amorphous Ge22Te78 (at.%) / ML-r²SCAN+D3 (remark: a learned potential made the glass) / formation energy per atom (ΔE_f) 0.1 eV per atom